Estimates for ideal, clean interfaces

| Compound | Functional | Remark | Work of separation [J/m²] |
|---|---|---|---|
| P63/mmc AuSn(10-11) on Cmc21 Ag2GeS3(110) | ML-estimated r2SCAN+rVV10 | this method failed a lab check: work of separation | 0.9 |